Estimated by a model fitted to DFT

[estimated HSE06] monoclinic ZrO2 [P21/c], complex of an O vacancy and a vacancy on the Zr site: energy released by the reaction v_O(+2) + v_Zr(-2) → v_O–v_Zr(0) = 2.3 eV
[estimated DFT-HSE06] diamond (carbon), complex of a substitutional vanadium impurity and a C self-interstitial: binding energy of the complex for neutral defects (positive if bound) = 3.48 eV
[estimated HSE06] α-Al2O3, Fe on Al's site next to interstitial Li: binding energy (positive if they attract) (Fe_Al(+1) + Li_i(+1) → Fe_Al–Li_i(+2)) = -0.29 eV
[ML-estimated HSE06] HfO2 [Pca21], one O atom in place of a host Hf atom paired with a single La atom replacing Hf at nearest-neighbour distance: pair binding energy for a Fermi level at mid-gap = 0.87 eV
[ML-estimated HSE06] cubic Y2O3 [Ia-3], single Li atom replacing Y directly beside substitutional Se on the O site: energy lowering upon pairing, Li_Y(+1) + Se_O(+3) → Li_Y–Se_O(+4) = 3.74 eV
[ML-HSE06] β-Ga2O3, first-neighbour pair formed by the Ni_Ga substitutional defect and the P_O substitutional defect: binding energy (positive if they attract) (Fermi level at the host's own trapped hole's level) = 1.9 eV
[ML-predicted HSE06] crystalline InGaZnO4, with Ga and Zn ordered in rows, Sr substituting for Ga immediately neighbouring Lu at a site normally held by Zn: energy lowering upon pairing, Lu_Zn(+1) + Sr_Ga(-1) → Lu_Zn–Sr_Ga(0) = 0.39 eV
[estimated HSE06] fluorite CeO2, single Mo atom replacing Ce paired with Cl occupying one O site at nearest-neighbour distance: binding energy, neutral complex from neutral partners = 1.1 eV